Approximate values: calculated results with some random noise added.

Approximate r²SCAN predicts the change in the band offsets of GaP relative to Si for substitutional Sn on the Si site at the GaP/Si(001) interface (1.69×10¹⁴ cm⁻²) to be 0.03 eV.
For B substituting for Al, Ga or In at the In0.5Al0.5P/In0.5Ga0.5P(001) interface (0.78×10¹⁴ cm⁻²), the change in the band offsets of In0.5Al0.5P relative to In0.5Ga0.5P expected from approximate r²SCAN is 0.0 eV.
Within approximate r²SCAN, the change in the band offsets of InAs relative to GaSb for Cl as an interstitial at the interface of InAs on GaSb(001) (1.33×10¹⁴ per cm²) comes to about 0.2 eV.
In this work, the change in the band offsets of In0.25Ga0.75N relative to GaN for aluminum substituted for gallium or indium at the interface between In0.25Ga0.75N and the GaN(0001) substrate (0.71×10¹⁴ cm⁻²) at the approximate r²SCAN level is about 0.0 eV.
